Machine-learning estimates, not calculations

ML-estimated HSE06 run on 2H-WSe2, Cd substituting for W next to the Ti_W substitutional defect finished: binding energy for Cd_W(0) + Ti_W(-1) → Cd_W–Ti_W(-1) = 0.49 eV
ML-estimated HSE06 run on α-Al2O3, Hf_Al substitution next to Sn on the Al site finished: pair binding energy at total charge +2 = -0.41 eV
ML-HSE06 run on zinc-blende GaAs, nearest-neighbour configuration of Mo occupying one Ga site and Zr at a site normally held by Ga finished: binding energy (positive if they attract) (Mo_Ga(-1) + Zr_Ga(+1) → Mo_Ga–Zr_Ga(0)) = 0.45 eV
ML-estimated HSE06 run on 4H-SiC, Sc_C-Co_i complex finished: neutral binding energy = 2.21 eV
estimated HSE06 run on zinc-blende InP, single C atom replacing P directly beside Lu occupying one In site finished: binding energy (positive if they attract) (Fermi level at the valence band's top) = 0.11 eV
ML-HSE06 run on InGaZnO4 (P2/m), first-neighbour pair formed by the B_Ga substitutional defect and an interstitial Co atom, an ordered alloy finished: complex binding energy for total charge +3 = 1.11 eV
ML-HSE06 run on baddeleyite-type HfO2, Cr_i interstitial beside tantalum substituting for hafnium finished: energy gain upon Ta_Hf(+1) + Cr_i(0) → Ta_Hf–Cr_i(+1) = 0.29 eV
ML-predicted HSE06 run on α-quartz SiO2, K on Si's site next to Li on Si's site finished: binding energy (positive if they attract) (between neutral defects) = 5.08 eV
ML-HSE06 run on β-Si3N4, substitutional C on the Si site as a nearest neighbour of Ta occupying one Si site finished: binding energy of the 0 complex = 1.39 eV
surrogate HSE06 run on bulk 2H-MoS2, Li_Mo-C_i complex finished: binding energy for E_F pinned at the valence band's top = 2.79 eV
ML-estimated HSE06 run on bixbyite In2O3, substitutional C on the O sublattice next to an Y atom occupying an In site finished: binding energy of the neutral pair = -0.16 eV
ML-predicted HSE06 run on HfZrO4 (Pc), complex of antimony at a hafnium site and substitutional titanium on the zirconium sublattice, an ordered alloy finished: neutral-state association energy = 0.72 eV
ML-predicted HSE06 run on diamond, Mg replacing a C atom next to a Mn atom at an interstitial site finished: binding energy for Mg_C(-1) + Mn_i(+1) → Mg_C–Mn_i(0) = 4.74 eV
estimated HSE06 run on w-AlN, Zn_Al substitutional defect with the Si_Al substitutional defect as its nearest neighbour finished: binding energy in the neutral charge state = 5.34 eV
ML-estimated HSE06 run on monoclinic ZrO2 (P21/c), Ta at a Zr site next to an extra, interstitial Mn atom finished: neutral complex dissociation energy = 0.49 eV
surrogate HSE06 run on zinc-blende GaP, N on P's site next to interstitial Cu finished: neutral binding energy = 0.43 eV
ML-predicted HSE06 run on diamond cubic Si (Fd-3m), nearest-neighbour pair of Cr at an interstitial site and the P-on-Si substitution finished: binding energy with pair and constituents neutral = 0.16 eV
ML-HSE06 run on rock-salt MgO, Al on Mg's site next to Ca on Mg's site finished: stabilization energy of the pair in Al_Mg(+1) + Ca_Mg(0) → Al_Mg–Ca_Mg(+1) = 0 eV
surrogate HSE06 run on wurtzite GaN, P at a site normally held by N next to the Lu-on-Ga substitution finished: complex binding energy, Lu_Ga(0) + P_N(0) → Lu_Ga–P_N(0) = -0.41 eV
estimated HSE06 run on zircon-type HfSiO4, vacancy of O next to interstitial K finished: binding energy (positive if they attract) (v_O(-1) + K_i(-1) → v_O–K_i(-2)) = 2.46 eV
estimated HSE06 run on hexagonal La2O3 (P-3m1), N interstitial paired with a single Cu interstitial at nearest-neighbour distance finished: E_B (neutral) = 2.74 eV
ML-estimated HSE06 run on wurtzite ZnO, nearest-neighbour pair of the Mo_Zn substitutional defect and In substituting for Zn finished: binding energy (positive if they attract) (between neutral defects) = -0.18 eV
estimated HSE06 run on β-Ga2O3, In_Ga-Re_Ga complex finished: stabilization energy of the pair in In_Ga(0) + Re_Ga(+3) → In_Ga–Re_Ga(+3) = -0.1 eV
estimated HSE06 run on cuprite Cu2O, Zr at a Cu site paired with a K_i interstitial finished: complex binding energy, Zr_Cu(0) + K_i(+1) → Zr_Cu–K_i(+1) = 0.21 eV